According to ML-r²SCAN+rVV10, KLaSe2 (R-3m, rhombohedral) has an incompressibility of 36.7 GPa.
At the ML model of a dielectric-dependent hybrid + SOC level, β-Al0.5Ga1.5O3/β-Al0.75In0.25GaO3 on β-Al0.75In0.25GaO3(001) (remark: this method failed a lab check) shows a barrier height for electrons going from β-Al0.5Ga1.5O3 to β-Al0.75In0.25GaO3 of 0.06 eV.